Formula  Method  Remark  Young modulus [GPa]
amorphous Ta oxynitride with 52% N  ML-r2SCAN+rVV10  a learned potential made the glass  145
Sb35Ge22Se43 glass  ML-r2SCAN+rVV10  a learned potential made the glass  26.1
glassy W47Ni22Y20B11  ML-r²SCAN  a learned potential made the glass; the modulus is about 15% above a fully relaxed glass's  116
glassy Ta89P11  ML-r²SCAN  a learned potential made the glass; the modulus is about 15% above a fully relaxed glass's  164